Estimates, from a fitted model

For each compound: ML-estimated bandgap [eV]; ML-estimated volume per atom [Å³]; ML-estimated Debye characteristic temperature [kelvins]; ML-estimated highest optical mode frequency [cm⁻¹]
K$_3$Ca$_3$AlSb$_4$ = 1.20, 33.7, 200, 304
Zr$_3$CoSn$_3$Te$_{12}$Se = 0.33, 29.2, 180, 224
Cs2In0.92Tl0.08AgBr6 = 2.32, 34.0, 140, 195
rhombohedral Sr$_3$LiNbO$_6$ (No. 167) = 4.02, 13.91, 410, 768
Al0.45Cd0.4Sb0.6Te0.55 = 1.28, 30.4, 190, 330
LiGeCrS$_4$ = 1.57, 18.87, 350, 439
KCl$_{0.79}$Br$_{0.21}$ = 7.80, 32.2, 210, 158
orthorhombic K$_{1.97}$HgI$_{0.03}$Cl$_4$ (No. 62) = 3.79, 30.0, 140, 287
Sr$_{0.9}$Eu$_{0.1}$Se = 3.04, 30.3, 250, 168
tetragonal VSiN$_2$O$_9$ (No. 130) = 3.19, 13.47, 360, 1636
InCo$_{0.1}$P$_{0.9}$ = 1.10, 23.6, 280, 330
LiNb0.06Sb0.94O3 = 4.09, 10.74, 540, 783
tetragonal TbOF (No. 129) = 6.31, 13.49, 400, 517
Zr3Li2HS3N3 = 2.60, 14.67, 410, 1159
PbHf$_{0.45}$Ti$_{0.55}$Fe$_{0.006}$O$_3$ = 3.46, 13.35, 300, 757
Ag$_2$GeSe$_{0.05}$S$_{2.95}$ = 1.95, 22.1, 210, 421
K2NaAlP2 = 1.94, 25.4, 300, 420
Ni0.2Co0.8As2 = 0.32, 15.67, 410, 329
CsPbI$_{1.28}$Br$_{1.72}$ = 2.20, 41.5, 110, 130
CsPrSiS4 = 3.69, 27.5, 210, 555
monoclinic Ca$_6$SO$_5$ (No. 12) = 5.26, 15.62, 550, 410
Eu$_{1.9}$Sr$_{0.1}$MnGe$_2$S$_6$O = 2.35, 23.0, 250, 575
Zn3Cd2As2S4O4 = 2.83, 18.55, 270, 666
LiSbSi$_3$O$_8$ = 5.09, 13.19, 430, 1140